RhPt$_{2}$Ga$_{2}$ (01$\bar{1}$2) [P$\bar{3}$m1] | ML-r2SCAN | surface energy σ: 1.4 J/m^2
Zr$_{3}$SnBi$_{2}$ (011) [Immm] | ML-r2SCAN | workfunction: 4.0 eV